Estimated by a model fitted to DFT

monoclinic InGaZnO<sub>4</sub> [P2/m], defect pair of an In-on-O antisite and substitutional Zr on the Ga site (InO–ZrGa), ordered alloy phase
functional: ML-estimated HSE06 hybrid DFT
remark: shallow levels aren't counted
(0/+1) donor level above the valence band: 2 eV

low quartz (SiO<sub>2</sub>), defect pair of substitutional Hf on the Si site and substitutional Nb on the Si site (HfSi–NbSi)
functional: ML-predicted HSE06 hybrid DFT
association energy (Hf<sub>Si</sub><sup>×</sup> + Nb<sub>Si</sub>′ → (Hf<sub>Si</sub>-Nb<sub>Si</sub>)′, isolated defects minus complex): 0.64 eV

monoclinic HfO<sub>2</sub> [P2<sub>1</sub>/c], defect pair of substitutional Se on the O site and substitutional Si on the Hf site (SeO–SiHf)
functional: ML-HSE06 hybrid DFT
association energy (Se<sub>O</sub><sup>••••••</sup> + Si<sub>Hf</sub><sup>•</sup> + h⁺ → (Se<sub>O</sub>-Si<sub>Hf</sub>)<sup>••••••••</sup>, isolated defects minus complex): 2.67 eV

bixbyite In2O3 [Ia-3], Al on In's site next to interstitial Cu
functional: ML-estimated HSE06 hybrid DFT
association energy (Al<sub>In</sub><sup>•</sup> + Cu<sub>i</sub><sup>••</sup> → (Al<sub>In</sub>-Cu<sub>i</sub>)<sup>•••</sup>, isolated defects minus complex): 0.34 eV

4H-SiC [P6<sub>3</sub>mc], defect pair of substitutional Ge on the Si site and substitutional Zn on the Si site (GeSi–ZnSi)
functional: ML-HSE06 hybrid DFT
remark: shallow levels aren't counted
(-2/-1) double acceptor level above the valence band: 1.1 eV

α-Al2O3 [R-3c], Ge on Al's site next to Sn on Al's site
functional: estimated HSE06 hybrid DFT
association energy (Ge<sub>Al</sub><sup>•</sup> + Sn<sub>Al</sub><sup>•</sup> → (Ge<sub>Al</sub>-Sn<sub>Al</sub>)<sup>••</sup>, isolated defects minus complex): -0.45 eV

beta-Si<sub>3</sub>N<sub>4</sub>, defect pair of substitutional O on the N site and a vanadium interstitial
functional: ML-predicted HSE06 hybrid DFT
association energy (O<sub>N</sub><sup>×</sup> + vanadium<sub>i</sub><sup>×</sup> → (O<sub>N</sub>-vanadium<sub>i</sub>)<sup>×</sup>, isolated defects minus complex): 1.89 eV

2H-WSe2 [P63/mmc], La on W's site next to a vacancy of W
functional: estimated HSE06 hybrid DFT
remark: shallow levels aren't counted
(-2/-1) double acceptor level above the valence band: 0.94 eV

zinc-blende GaAs [F-43m], Se on As's site next to interstitial Co
functional: surrogate HSE06 hybrid DFT
remark: shallow levels aren't counted
(0/+2) transition level above the valence band: 1.21 eV

wurtzite AlN [P63mc], In on Al's site next to Y on Al's site
functional: ML-estimated HSE06 hybrid DFT
association energy (In<sub>Al</sub><sup>×</sup> + Y<sub>Al</sub><sup>×</sup> → (In<sub>Al</sub>-Y<sub>Al</sub>)<sup>×</sup>, isolated defects minus complex): -0.09 eV

c-Si, defect pair of substitutional Bi and a Mn interstitial (Bi<sub>Si</sub>–Mn<sub>i</sub>)
functional: estimated HSE06 hybrid DFT
association energy (Fermi level at the valence band maximum, isolated defects minus complex): -0.57 eV

monoclinic HfZrO<sub>4</sub> [Pc], defect pair of substitutional Fe on the Hf site and substitutional Ti on the Hf site (FeHf–TiHf), ordered alloy phase
functional: estimated HSE06 hybrid DFT
remark: shallow levels aren't counted
(-4/-3) transition level above the valence band: 5.36 eV

hexagonal GaN, defect pair of a missing Ga atom and a Na interstitial (v<sub>Ga</sub>–Na<sub>i</sub>)
functional: surrogate HSE06 hybrid DFT
association energy (neutral defects, isolated defects minus complex): 3.5 eV

cubic BAs, defect pair of substitutional In on the B site and substitutional K on the B site (InB–KB)
functional: surrogate HSE06 hybrid DFT
association energy (Fermi level at the valence band maximum, isolated defects minus complex): 0.35 eV

rhombohedral perovskite LaAlO<sub>3</sub>, defect pair of substitutional Si on the La site and substitutional Sr on the La site (SiLa–SrLa)
functional: ML-HSE06 hybrid DFT
association energy (Fermi level at the valence band maximum, isolated defects minus complex): 0.35 eV

trigonal GeO<sub>2</sub> [P3<sub>1</sub>21], interstitial Ba diffusion, α-quartz, q = +2
functional: ML-r2SCAN meta-GGA
migration barrier: 0.44 eV

monoclinic ZrO<sub>2</sub>, defect pair of substitutional Ba on the Zr site and substitutional Te on the O site (BaZr–TeO)
functional: ML-HSE06 hybrid DFT
remark: shallow levels aren't counted
(+2/+4) transition level above the valence band: 1.32 eV

2H-WS<sub>2</sub>, defect pair of substitutional Sb on the W site and a W self-interstitial (Sb<sub>W</sub>–W<sub>i</sub>)
functional: ML-HSE06 hybrid DFT
association energy (Sb<sub>W</sub>′ + W<sub>i</sub><sup>•</sup> → (Sb<sub>W</sub>-W<sub>i</sub>)<sup>×</sup>, isolated defects minus complex): 0.68 eV

hexagonal BeO [P6<sub>3</sub>mc], Be-vacancy-assisted migration of Be-site Re, wurtzite, q = +3
functional: ML-r2SCAN meta-GGA
migration barrier: 3.11 eV

BN [F-43m], Al on B's site next to interstitial F
functional: ML-HSE06 hybrid DFT
remark: shallow levels aren't counted
(0/+1) donor level below the conduction band: 4.67 eV

anatase (TiO<sub>2</sub>), defect pair of substitutional Sb on the Ti site and a Cr interstitial (Sb<sub>Ti</sub>–Cr<sub>i</sub>)
functional: surrogate HSE06 hybrid DFT
association energy (Sb<sub>Ti</sub><sup>•</sup> + Cr<sub>i</sub><sup>•</sup> → (Sb<sub>Ti</sub>-Cr<sub>i</sub>)<sup>••</sup>, isolated defects minus complex): -0.08 eV

C [Fd-3m], Al migration by the interstitial mechanism, diamond-cubic, charge -1
functional: ML-predicted r2SCAN meta-GGA
migration barrier: 3.3 eV

tetragonal SrTiO<sub>3</sub> [I4/mcm], defect pair of substitutional As on the Sr site and substitutional B on the Sr site (AsSr–BSr)
functional: estimated HSE06 hybrid DFT
remark: shallow levels aren't counted
(-2/0) transition level above the valence band: 3.1 eV

hexagonal La<sub>2</sub>O<sub>3</sub>, defect pair of substitutional Al on the La site and substitutional W on the La site (AlLa–WLa)
functional: ML-predicted HSE06 hybrid DFT
remark: shallow levels aren't counted
(+2/+3) triple donor level above the valence band: 2.85 eV